Source of all values: a machine-learned model estimating the named method's output, not calculations or measurements. Some random noise has been added.

For an interstitial Ru atom at the buried interface of amorphous HfSiO4-covered Si(001) (remark: an idealized interface; a learned potential made the glass), the dopant segregation energy (best interface site relative to the semiconductor interior, negative if the interface is preferred) expected from ML-predicted r2SCAN is -0.2 eV.
Our ML-predicted HSE06 estimate of the neutral-pair binding energy for a single Ta interstitial and the Ru_i defect side by side in La2O3 (P-3m1) is about 1.6 eV.
Within ML-predicted r2SCAN, the solute segregation energy (energy with the dopant at its preferred interface site less that with it in the semiconductor) for the Ba/SiGe(110) interface with an extra Ni atom between lattice sites (remark: an idealized interface) comes to -1.20 eV.
According to ML-predicted r2SCAN+rVV10, the relaxed interfacial work of separation for RuO2(110) (rutile structure) covered first with 4.3 Si atoms per square nanometre and then with Ag(111) (remark: this method has passed no lab check, and failed one on pairs that react) equals 1.2 J/m2.
